Estimated by a model fitted to DFT

estimated r2SCAN+rVV10 predicts that Pt₃Sn(111)/HfGeO₄(001) (remark: this method failed a lab check: a work of adhesion's change between two substrates) has a work of interfacial separation per unit area of 0.81 J/m^2.
estimated r2SCAN+rVV10 predicts that the cubic Nb₃Al₂C(110)/tetragonal TiAl(101) interface has an interface separation energy of 3.57 J/m^2.
estimated r2SCAN+rVV10 gives Pm-3m Pd3Sn(111) on Im-3m Cr(111) an interface separation energy of 3.36 J/m^2.
estimated r2SCAN+rVV10 predicts that Cmcm ZrGe2(010) on Fm-3m ZrB12(100) has an interface separation energy of 3.37 J/m^2.